Mo2PO15As3 (P21/c, no. 14) by ML-r2SCAN+D4 => estimated band-gap energy 3.0 eV
YPbCsI6 (P312, no. 149), (0001) face by ML-r2SCAN+rVV10 => surface formation energy 0.1 J/m^2
Po7Te4 (P21212) by ML-r²SCAN => resistivity ρ at 300 K 83 uOhm cm
ZrSe3 (P21/m), N on Se's site by ML-DD-RSH-CAM (remark: further charges may be stable) => (0/−1) defect level above the top of the valence band 0.5 eV
CdGa2S4 (cadmium gallium sulfide) (I-4, no. 82), (100) face by ML-r2SCAN+rVV10 => E_vac − E_VBM 6.6 eV
amorphous Ge29Te55Se16 by ML-r²SCAN (remark: a learned potential made the glass) => DC dielectric constant 21
TiS/Si (110) interface, with Mg segregated at the interface by ML-r2SCAN with HSE06 band edges (remark: this method failed a lab check) => Schottky barrier height for electrons 0.3 eV
calcium in tantalum at 600 K by ML-r²SCAN => free energy of grain boundary segregation -1.2 eV
NbCr2/GaAs (110) interface by ML-r2SCAN with HSE06 band edges (remark: this method failed a lab check) => Schottky barrier height for electrons 0.5 eV
amorphous silicon yttrium zirconium oxynitride (Si0.39Y0.39Zr0.22O1.313N0.328) by ML-r2SCAN+rVV10 (remark: a learned potential made the glass) => Young's modulus 114 GPa
Al7SbSi16O48 (P1, no. 1) by ML-HSE06 => estimated band-gap energy 4.8 eV
amorphous boron strontium oxynitride (B0.82Sr0.18O0.397N0.676) by ML-r²SCAN (remark: a learned potential made the glass) => DC dielectric constant 7.3
MgS (Fm-3m), (110) surface, from the bulk band edges by ML-HSE06 => E_vac − E_VBM 6.0 eV
amorphous indium gallium zinc oxide (Ga/(In+Ga+Zn) = 0.22, Zn/(In+Ga+Zn) = 0.17) by ML-r2SCAN+rVV10 (remark: a learned potential made the glass) => ΔEf -1.8 eV atom⁻¹
PtSiSb (Pbca, no. 61), C substitutional on Sb (CSb) by ML-r2SCAN with HSE06 band edges (remark: further charges may be stable) => (0/−1) defect level above the top of the valence band 0.0 eV
Sr2CaY2Se6 (P21) by ML-r2SCAN+rVV10 => mean linear CTE at 300 K 12 10⁻⁶/K
Sc5SiTe4 (I4/m, no. 87), neutral missing Te atom (VTe), Te-rich by ML-r²SCAN => formation enthalpy 3.7 eV
Ge channel with an amorphous Si0.6Al0.4N1.2 dielectric by ML-r2SCAN with hybrid band edges (remark: a learned potential made the glass; this method failed a lab check) => conduction-band offset ΔEc (insulator relative to the semiconductor) 2.2 eV
amorphous Zr0.65Si0.18Ta0.12Hf0.05Ox by ML-r2SCAN with HSE06's shift (remark: a learned potential made the glass; this method failed a lab check) => estimated Tauc gap 5.1 eV
cubic InP (110)/rhombohedral Bi2Te3 (0001) heterostructure by ML-r2SCAN+rVV10 with HSE06 band edges => valence band offset ΔEv (positive if lower in the substrate) 0.1 eV
Y2ZnS4 (Pnma, no. 62) by ML-r²SCAN => εs 13
1L-MoTe2 channel with an amorphous Nb0.6Ga0.4O2.1 dielectric by ML-r2SCAN with hybrid band edges (remark: a learned potential made the glass; this method failed a lab check) => conduction-band offset ΔEc (insulator relative to the semiconductor) 0.2 eV
Lu5Ge3 (P63/mcm, no. 193) by ML-r²SCAN => modulus of elasticity in shear 65 GPa
YPt3/4H-SiC (000-1) interface by ML-r²SCAN => interfacial energy 0.9 J/m^2
amorphous SiO2/HfO2 with an oxide layer of 50% Nb and 50% P by ML-r²SCAN (remark: a learned potential made the glass; this method failed a lab check; the HfO2 is largely crystalline) => threshold voltage shift ΔVth -0.38 V
NiSi2 (111)/1L-WSe2 junction by ML-r2SCAN+rVV10 with HSE06 band edges (remark: this method failed a lab check) => Schottky barrier height for electrons 0.9 eV
rhombohedral KPrS2 (10-14)/cubic CaF2 (110) heterostructure by ML-r2SCAN+rVV10 with HSE06 band edges (remark: 4f levels left out) => valence band offset ΔEv (positive if lower in the substrate) 4.5 eV
In0.375Al0.625As0.75P0.25/AlAs0.5625Sb0.4375 on InP(001) by ML-HSE06 with spin–orbit coupling (remark: this method failed a lab check) => valence band offset ΔEv (positive if lower in the second layer) -0.3 eV
RuAlO3 (P21/c, no. 14) by ML-r²SCAN => ΔEf -2.1 eV atom⁻¹
MnIrNb6 (Pm-3, no. 200) by ML-r²SCAN => ΔEf -0.2 eV atom⁻¹
ClAu6Ga2 (C2/m, no. 12) by ML-r²SCAN => modulus of elasticity in shear 14 GPa
Al3GaP4 (P-43m, no. 215), Co substitutional on Ga (CoGa) by an ML model of the study of a defect (r2SCAN, against HSE06's band edges) (remark: further charges may be stable) => energy of formation of the defect with the Fermi energy at the gap centre, in the growth limit that favours it 1.6 eV